ML-r²SCAN with HSE06 band edges gives YPd3 on Si(001) (remark: this method failed a lab check) an electron barrier of 0.50 eV.
ML-r²SCAN predicts that Ca3CoCu2 in Pnma has a plasma frequency of 1.97 eV.
ML-r²SCAN predicts that Mg$_3$Al$_4$Ge$_2$ in P$\bar{6}$2m has a shear modulus of 23.6 GPa.
ML-r²SCAN predicts that ScZrAu$_6$ in Pmm2 has a resistivity at 300 K of 20.2 μΩ cm.
ML-HSE06 with spin–orbit coupling predicts that Si0.5Ge0.4375Sn0.0625/Si0.15625Ge0.84375 on In0.75Al0.25As(001) (remark: this method failed a lab check) has a hole barrier from the first layer into the second of -0.17 eV.
ML-HSE06 gives Li$_4$GeIO$_6$ in C2 an estimated band gap of 2.24 eV.
an ML model of a dielectric-dependent hybrid with spin–orbit coupling gives the SrHf$_x$Sn$_{1-x}$O$_3$ (x = 0.5)/Ba$_x$Sr$_{1-x}$ZrO$_3$ (x = 0.5) heterojunction grown on PbSnO$_3$(001) (remark: this method failed a lab check) an electron barrier from the first layer into the second of -1.07 eV.
ML-r²SCAN gives Co$_5$AuAl$_6$ in Cmmm a formation energy of -0.47 eV/atom.
ML-r²SCAN with HSE06 band edges gives O vacancy in LuTa7O19 in P-6c2 (remark: further charges may be stable) a transition level above valence band (0/-1) of 4.23 eV.
ML-HSE06 with spin–orbit coupling predicts that the AlP$_{1-x}$Sb$_x$ (x = 0.5)/Al$_x$Ga$_{1-x}$Sb (x = 0.5625) heterojunction grown on In$_{0.5625}$Al$_{0.4375}$P(001) (remark: this method failed a lab check) has a hole barrier from the first layer into the second of -0.87 eV.
ML-r²SCAN+U gives K4PuF10 in C2/m a formation energy of -3.11 eV/atom.
ML-r²SCAN gives Ba$_4$Si$_{23}$ in Pm$\bar{3}$n an estimated band gap of 0.00 eV.
ML-r²SCAN+rVV10 predicts that KAcCaTe$_3$ in P3m1 has a hole mass of 0.87 m_e.
ML-HSE06 with spin–orbit coupling gives Al0.875Ga0.125As/In0.5625Ga0.4375As on GaP(001) (remark: this method failed a lab check) a hole barrier from the first layer into the second of -0.71 eV.
an ML model of the study of adsorption in HSE06+D4 (starting from r²SCAN+rVV10's structures) predicts that the (001) La$_5$Ga$_2$Bi surface in I4/mcm has an adsorption energy of H by HSE06+D4 of -0.91 eV.
ML-r²SCAN with HSE06 band edges predicts that a chlorine substitutional on oxygen in In$_7$GeIrO$_8$ in F$\bar{4}$3m (in the growth that favours it most) (remark: further charges may be stable) has a formation energy with Fermi level in mid gap of 0.40 eV.